Estimates for ideal, clean interfaces

Fm-3m DyH2(111) on P63/mmc Os(0001); estimated r²SCAN+rVV10; ideal work of separation (W_sep) 3.27 J m-2
CuPd(110)/Ti-terminated PbTiO3(100) (tetragonal perovskite type); estimated r²SCAN+rVV10 (remark: this method failed a lab check: a work of adhesion's change between two substrates); separation work 1.35 J m-2
orthorhombic Cu2SnTe3(010) on a hexagonal Mg(0001) substrate; estimated r²SCAN+rVV10; ideal work of separation (W_sep) 0.84 J m-2
I-43d Cu15Si4(100) on R32 Ni3Se2(10-11); estimated r²SCAN+rVV10; ideal work of separation (W_sep) 1.67 J m-2